# Neural-network predictions for real and hypothetical materials

Zn3Mo7W7Au3 (space group P-3m1) / ML-r2SCAN meta-GGA / formation energy -0.02 eV per atom
VNi5Pt2 (space group Pbam) / ML-r2SCAN meta-GGA / formation energy -0.21 eV per atom